* Pd$_{2}$Cu$_{5}$ [Cmmm]: ML-r2SCAN, from the Fermi surface directionally averaged Drude plasma energy 6.3 eV
* platinum (111) contact to monolayer h-BN: ML-r2SCAN+rVV10 with HSE06 band edges (remark: this method failed a lab check) n-type Schottky barrier height 3.9 eV